# Predictions of a model fitted to DFT for possibly hypothetical materials (not calculations)

1. amorphous Al2O3/IrRu interface, with 7 interfacial O atoms per nm²: ML-DFT-r2SCAN (remark: a learned potential made the glass) unrelaxed work of separation 1.51 J/m²
2. amorphous HfO2/Bi3Mn interface: ML-DFT-r2SCAN (remark: a learned potential made the glass) unrelaxed work of separation 0.21 J/m²
3. crystalline Zr3Mo on amorphous HfSiO4: ML-DFT-r2SCAN (remark: a learned potential made the glass) unrelaxed work of separation 2.96 J/m²
4. amorphous Al2O3/TaY interface: ML-DFT-r2SCAN (remark: a learned potential made the glass) unrelaxed work of separation 3.49 J/m²